Estimates for ideal, clean interfaces

Q: What does estimated r2SCAN+rVV10 give for orthorhombic NiB(010)/tetragonal AgInTe2(001) (remark: this method failed a lab check: work of separation)?
A: The ideal work of separation (W_sep) is 1.54 J m-2.

Q: What does estimated r2SCAN+rVV10 give for the polar orthorhombic hafnia-type ZrO2(110)–In(101) interface (remark: this method failed a lab check: a work of adhesion's change between two substrates)?
A: The separation work is 0.82 J m-2.

Q: What does estimated r2SCAN+rVV10 give for P4/mmm PdHg(110) on P63mc Ru7B3(0001)?
A: The ideal work of separation (W_sep) is 2.9 J m-2.

Task: estimate the estimated r2SCAN+rVV10 result for I4/mmm ZrH2(101) on I4/mmm MoSi2(110).
Answer: ideal work of separation (W_sep) 2.89 J m-2

Q: What does estimated r2SCAN+rVV10 give for tetragonal NbP(101)/orthorhombic Ta3N5(001) (remark: this method failed a lab check: work of separation)?
A: The ideal work of separation (W_sep) is 2.14 J m-2.

Task: estimate the estimated r2SCAN+rVV10 result for Cmcm CrB(010) on Fm-3m LiF(100) (remark: this method failed a lab check: work of separation).
Answer: ideal work of separation (W_sep) 1.6 J m-2

Q: What does estimated r2SCAN+rVV10 give for cubic ThRh3(100)/cubic Co(110)?
A: The ideal work of separation (W_sep) is 4.24 J m-2.

Q: What does estimated r2SCAN+rVV10 give for Pnma IrGe(001) on Pnma Ni2Ge(100)?
A: The ideal work of separation (W_sep) is 2.7 J m-2.

Task: estimate the estimated r2SCAN+rVV10 result for cubic ScAs(100)/cubic LuPd(110).
Answer: ideal work of separation (W_sep) 1.69 J m-2

Q: What does estimated r2SCAN+rVV10 give for Pm-3m Ti3AlC(100) on Pm-3m Cu3Au(100)?
A: The ideal work of separation (W_sep) is 3.22 J m-2.

Q: What does estimated r2SCAN+rVV10 give for hexagonal Ti2InN(0001)/orthorhombic FeAs2(001) (remark: this method failed a lab check: work of separation)?
A: The ideal work of separation (W_sep) is 4.61 J m-2.

Task: estimate the estimated r2SCAN+rVV10 result for hexagonal WN(0001)/orthorhombic TiSi(001).
Answer: ideal work of separation (W_sep) 5.43 J m-2

Q: What does estimated r2SCAN+rVV10 give for the ZrC(001)–CuPd(110) interface (remark: this method has passed no lab check, and failed one on pairs that react)?
A: The separation work is 2.81 J m-2.

Task: estimate the estimated r2SCAN+rVV10 result for monoclinic Ni3Sn4(001)/cubic LaZn(100).
Answer: ideal work of separation (W_sep) 2.32 J m-2

Q: What does estimated r2SCAN+rVV10 give for cubic DyH2(111)/orthorhombic YF3(111) (remark: this method failed a lab check: work of separation)?
A: The ideal work of separation (W_sep) is 1.06 J m-2.

Task: estimate the estimated r2SCAN+rVV10 result for hexagonal NbGe2(10-10)/orthorhombic HfTe5(010).
Answer: ideal work of separation (W_sep) 1.04 J m-2

Task: estimate the estimated r2SCAN+rVV10 result for the NaTaO3(010)–Al(001) interface (remark: this method failed a lab check: a work of adhesion's change between two substrates).
Answer: separation work 0.62 J m-2

Task: estimate the estimated r2SCAN+rVV10 result for tetragonal V3S(110)/cubic BaS(100) (remark: this method failed a lab check: work of separation).
Answer: ideal work of separation (W_sep) 0.98 J m-2

Q: What does estimated r2SCAN+rVV10 give for hexagonal LaSeF(0001)/hexagonal CaAgAs(0001)?
A: The ideal work of separation (W_sep) is 1.11 J m-2.

Task: estimate the estimated r2SCAN+rVV10 result for cubic NbRh3(100)/orthorhombic Bi2Al4O9(001) (remark: this method failed a lab check: work of separation).
Answer: ideal work of separation (W_sep) 1.78 J m-2

Task: estimate the estimated r2SCAN+rVV10 result for tetragonal Cs2HgO2(110)/cubic CsCl(100).
Answer: ideal work of separation (W_sep) 0.24 J m-2

Task: estimate the estimated r2SCAN+rVV10 result for hexagonal TiSe(10-10)/orthorhombic NbB(010).
Answer: ideal work of separation (W_sep) 2.6 J m-2

Q: What does estimated r2SCAN+rVV10 give for hexagonal Cd(10-11)/cubic GaSb(110) (remark: this method failed a lab check: work of separation)?
A: The ideal work of separation (W_sep) is 0.99 J m-2.

Q: What does estimated r2SCAN+rVV10 give for orthorhombic YCuS2(101)/cubic Xe(111)?
A: The ideal work of separation (W_sep) is 0.22 J m-2.

Task: estimate the estimated r2SCAN+rVV10 result for P41212 TeO2(101) on Pnnm CaBr2(110).
Answer: ideal work of separation (W_sep) 0.26 J m-2

Q: What does estimated r2SCAN+rVV10 give for cubic ZnTe(111)B/rhombohedral SnSb2Te4(0001)?
A: The ideal work of separation (W_sep) is 0.28 J m-2.

Q: What does estimated r2SCAN+rVV10 give for cubic Pd3Sn(111)/tetragonal Zr2Si(001)?
A: The ideal work of separation (W_sep) is 3.63 J m-2.

Q: What does estimated r2SCAN+rVV10 give for P63/mmc Ho(0001) on Im-3m Ta(110)?
A: The ideal work of separation (W_sep) is 3.41 J m-2.

Task: estimate the estimated r2SCAN+rVV10 result for cubic SrO(100)/cubic AlSb(110).
Answer: ideal work of separation (W_sep) 0.71 J m-2

Q: What does estimated r2SCAN+rVV10 give for tetragonal MnPt(110)/monoclinic Pt3Si(10-1)?
A: The ideal work of separation (W_sep) is 3.34 J m-2.

Task: estimate the estimated r2SCAN+rVV10 result for orthorhombic Pt2Ge3(100)/rhombohedral PtCoO2(01-12).
Answer: ideal work of separation (W_sep) 2.21 J m-2

Task: estimate the estimated r2SCAN+rVV10 result for monoclinic Lu2Si2O7(010)/tetragonal HfO2(001).
Answer: ideal work of separation (W_sep) 1.42 J m-2